{"compound": "SiS2", "space_group": "P21/c, monoclinic", "system": "phosphorus atom occupying a silicon lattice site", "method": "ML-r²SCAN+rVV10 with HSE06 band edges", "remark": "further charges may be stable", "(0/+1) CTL above the VBM [eV]": 2.49}
{"compound": "amorphous Al75Si16Mg9 oxide", "method": "an ML model of a learned potential", "density [g/cm3]": 2.80}
{"compound": "HfV2Ge(131) surface", "space_group": "Cmcm, orthorhombic", "method": "ML-RPBE", "adsorption energy of CO calculated with the RPBE functional [eV]": -2.43}
{"compound": "TaV2 contact to ZnTe(110)", "method": "ML-r2SCAN", "γ_int [J/m²]": 0.79}
{"compound": "P63/mmc K3P(0001) on Fm-3m K2Te(111)", "method": "ML-r²SCAN+rVV10 with HSE06 band edges", "E_v(K3P) - E_v(K2Te) [eV]": 1.43}
{"compound": "Ge5W2O12", "space_group": "C2/m, monoclinic", "method": "ML-r2SCAN", "incompressibility [GPa]": 48.0}
{"compound": "Y3Zr4Sc11N9", "space_group": "Pmmn, orthorhombic", "method": "ML-PBEsol", "incompressibility [GPa]": 123}
{"compound": "KNbO3/SrZr0.75Ti0.25O3 interface on a (001) La0.5Y0.5ScO3 substrate", "method": "an ML model of a dielectric-dependent hybrid with spin–orbit coupling", "remark": "this method failed a lab check", "E_c(SrZr0.75Ti0.25O3) - E_c(KNbO3) [eV]": 1.54}
{"compound": "amorphous Al2O3 covered by Ag3Sc, with 4.5 interfacial O atoms per nm²", "method": "ML-r2SCAN", "remark": "a learned potential made the glass; this method failed a lab check", "Φ_m,eff [eV]": 4.36}
{"compound": "Lu2Bi2Se5S", "space_group": "P-3", "method": "ML-r²SCAN+rVV10", "electron effective mass [m_e]": 0.48}
{"compound": "La3GaI3", "space_group": "I4132, cubic", "method": "ML-HSE06", "predicted VBM–CBM gap [eV]": 0.00}
{"compound": "Mg4AlNi6Ge(21-34) surface", "space_group": "R-3m, rhombohedral", "method": "ML-r2SCAN", "workfunction [eV]": 4.02}
{"compound": "Cs3K2RbTe3", "space_group": "C2/m, monoclinic", "system": "carriers: electrons", "method": "ML-HSE06 with spin-orbit coupling where it matters, over all directions", "electron effective mass [m_e]": 0.31}
{"compound": "ScNi5As(103) surface", "space_group": "P4/mmm, tetragonal", "method": "ML-r2SCAN", "workfunction [eV]": 4.41}
{"compound": "Lu16Bi15ZrO48", "space_group": "P1", "method": "ML-HSE06", "predicted VBM–CBM gap [eV]": 0.91}
{"compound": "Sc6PdAg5(010) surface", "space_group": "Cmmm, orthorhombic", "method": "ML-BEEF-vdW, on RPBE's structures", "ΔE_ads of O* (DFT, BEEF-vdW) [eV]": -2.82}
{"compound": "amorphous Si68K21Mg11 oxide", "method": "ML-r²SCAN+rVV10", "remark": "a learned potential made the glass", "per-atom formation energy [eV atom⁻¹]": -2.90}
{"compound": "Nb3SBr7", "space_group": "P3m1", "system": "Te on Br's site", "method": "ML-HSE06", "remark": "further charges may be stable", "(−1/0) CTL above the VBM [eV]": 1.01}
{"compound": "MgCd3(211) surface", "space_group": "Pm-3m, cubic", "method": "ML-r2SCAN", "γ_surf [J/m²]": 0.59}
{"compound": "C28H16Cu2FeN12", "space_group": "P-1", "system": "O on N's site", "method": "ML-HSE06", "remark": "further charges may be stable", "(0/+1) CTL above the VBM [eV]": 1.75}
{"compound": "Y4Al4CuRh", "space_group": "Pmm2", "method": "ML-r2SCAN", "incompressibility [GPa]": 80}
{"compound": "BeCu contact to CdS(0001)", "method": "ML-r²SCAN with HSE06 band edges", "remark": "this method failed a lab check", "barrier height Φ_Bn [eV]": -0.05}
{"compound": "Mg2SnVO6", "space_group": "P1, triclinic", "method": "ML-HSE06", "ε_∞": 4.20}
{"compound": "NiB(010) grown on WSe2(0001)", "method": "ML-r²SCAN+rVV10", "remark": "this method failed a lab check", "work of separation W_sep [J/m²]": 0.58}